ML-r²SCAN with spin–orbit coupling gives Ge4H8CuNO4S2 (P21/c) a linear spin-splitting coefficient of the conduction band of 0.0000 eV Å. ML-r²SCAN gives HfS2O8 (P213) an electronic part of the polarisability (αel) of 13.3 Å³ per formula unit. ML-r²SCAN with spin–orbit coupling predicts that Na4Li9Ag3Te4S4 (P-1) has a linear spin-splitting coefficient of the conduction band of 0.0000 eV Å. ML-r²SCAN predicts that Zr4GaAlO (Cmcm) has a plasmonic FOM (−Re ε/Im ε) at 633 nm of 0.00.